Estimates for ideal, clean interfaces

R-3m Sr2NBr(10-14) on P42/mnm MgF2(101); surrogate r²SCAN+rVV10; work of separation 0.54 J/m²
fluorite-structured calcium fluoride (111)–lanthanum (111) interface; surrogate r²SCAN+rVV10 (remark: this method failed a lab check: a work of adhesion's change between two substrates); work of separation 0.58 J/m²
orthorhombic Sr2Sn (001)/rhombohedral manganese titanate (01-12) interface; surrogate r²SCAN+rVV10; work of separation 1.18 J/m²
tetragonal tin (101)/orthorhombic Ta5B6 (111) interface; surrogate r²SCAN+rVV10; work of separation 2.64 J/m²
413 MAX phase AlTi4N3 (0001)/cubic LaMg (100) interface; surrogate r²SCAN+rVV10; work of separation 2.39 J/m²
tetragonal diiron boride (101)/M'-GdTaO4 (010) interface; surrogate r²SCAN+rVV10 (remark: this method failed a lab check: work of separation); work of separation 1.18 J/m²
Si-ended A15-structured trimolybdenum silicide (110)–CuAu (101) interface; surrogate r²SCAN+rVV10 (remark: this method has passed no lab check, and failed one on pairs that react); work of separation 2.88 J/m²
cubic LuMg (100)/M-LiTa3O8 (010) interface; surrogate r²SCAN+rVV10 (remark: this method failed a lab check: work of separation); work of separation 2.5 J/m²
α-AlAsO4 (0001)/orthorhombic Ca3VN3 (010) interface; surrogate r²SCAN+rVV10; work of separation 1.87 J/m²
tetragonal Nb4O5 (101)/orthorhombic Pd3Te2 (110) interface; surrogate r²SCAN+rVV10; work of separation 2.01 J/m²
orthorhombic lanthanum gallate (100)/perovskite potassium magnesium hydride (110) interface; surrogate r²SCAN+rVV10; work of separation 2.13 J/m²
P63/mmc Ta2GaC(0001) on P-31m Ta2N(0001); surrogate r²SCAN+rVV10; work of separation 6.32 J/m²
monoclinic niobium diarsenide (10-1)/hexagonal AuSn (10-10) interface; surrogate r²SCAN+rVV10; work of separation 1.3 J/m²
rhombohedral strontium cyanamide (11-20)/orthorhombic disilicon dinitride oxide (100) interface; surrogate r²SCAN+rVV10; work of separation 1.93 J/m²
C49 zirconium disilicide (001)/orthorhombic ruthenium diboride (001) interface; surrogate r²SCAN+rVV10; work of separation 3.74 J/m²
C49 zirconium disilicide (010)/CsCl-type TmTl (110) interface; surrogate r²SCAN+rVV10; work of separation 2.57 J/m²
cubic Mo3Ge (100)/orthorhombic strontium carbonate (101) interface; surrogate r²SCAN+rVV10 (remark: this method failed a lab check: work of separation); work of separation 1.04 J/m²
AgMg(110) on ReB2(10−10) (rhenium diboride structure); surrogate r²SCAN+rVV10 (remark: this method has passed no lab check, and failed one on pairs that react); work of separation 3.04 J/m²
tetragonal V3B2 (100)/orthorhombic yttrium monosilicide (111) interface; surrogate r²SCAN+rVV10; work of separation 3.21 J/m²
hexagonal niobium diboride (10-11)/rhombohedral germanium telluride (11-20) interface; surrogate r²SCAN+rVV10 (remark: this method failed a lab check: work of separation); work of separation 1.32 J/m²
cubic scandium arsenide (100)/monoclinic titanium monoxide (20-1) interface; surrogate r²SCAN+rVV10; work of separation 1.51 J/m²
hafnium oxide (111) (baddeleyite type)–strontium (111) interface; surrogate r²SCAN+rVV10 (remark: this method failed a lab check: a work of adhesion's change between two substrates); work of separation 0.98 J/m²
rhombohedral strontium nitride bromide (10-14)/tetragonal InGaP2 (112) [zincblende (110)] interface; surrogate r²SCAN+rVV10; work of separation 0.77 J/m²
trigonal tantalum hemicarbide (01-11)/perovskite Ti3AlN (110) interface; surrogate r²SCAN+rVV10; work of separation 4.11 J/m²